Machine-learning estimates, not calculations

Task: estimate the surrogate r2SCAN+rVV10 result for Ti2Se(100) [Pnnm]/MoO2(001) [P4_2/mnm].
Answer: work of separation W_sep 3.24 J m⁻²

Task: estimate the surrogate r2SCAN+rVV10 result for NiCl2(0001) [R-3m]/CdS(10-10) [P6_3mc].
Answer: work of separation W_sep 0.22 J m⁻²

Q: What does surrogate r2SCAN+rVV10 give for P4/mmm FePt(001) on Fd-3m LaRu2(111)?
A: The work of separation W_sep is 3.21 J m⁻².

Task: estimate the surrogate r2SCAN+rVV10 result for P21/c Co2Al9(001) on P4/mmm BaNb4O6(001).
Answer: work of separation W_sep 2.39 J m⁻²

Q: What does surrogate r2SCAN+rVV10 give for Cs2HgO2(001) [I4/mmm]/BeTe(110) [F-43m]?
A: The work of separation W_sep is 0.22 J m⁻².

Task: estimate the surrogate r2SCAN+rVV10 result for Ta(100) [Im-3m]/IrSi(101) [Pnma].
Answer: work of separation W_sep 4.53 J m⁻²

Task: estimate the surrogate r2SCAN+rVV10 result for SiO2(001) [P4_12_12]/CaZn2As2(0001) [P-3m1].
Answer: work of separation W_sep 1.13 J m⁻²

Task: estimate the surrogate r2SCAN+rVV10 result for MgH2(110) [P4_2/mnm]/NbFeSb(110) [F-43m].
Answer: work of separation W_sep 1.58 J m⁻²

Task: estimate the surrogate r2SCAN+rVV10 result for P4/nmm WO3(001) on Pm-3m SrTiO3(100).
Answer: work of separation W_sep 0.54 J m⁻²

Task: estimate the surrogate r2SCAN+rVV10 result for Fd-3m PrPt2(110) on Ia-3 Ho2O3(110) (remark: this method failed a lab check: work of separation).
Answer: work of separation W_sep 1.95 J m⁻²

Q: What does surrogate r2SCAN+rVV10 give for Mg(0001) on a C54-type TiSi2(111) substrate (remark: this method has passed no lab check, and failed one on pairs that react)?
A: The work of separation W_sep is 1.45 J m⁻².

Task: estimate the surrogate r2SCAN+rVV10 result for P63/mmc AuSn(10-10) on Fm-3m LiF(100) (remark: this method failed a lab check: work of separation).
Answer: work of separation W_sep 0.25 J m⁻²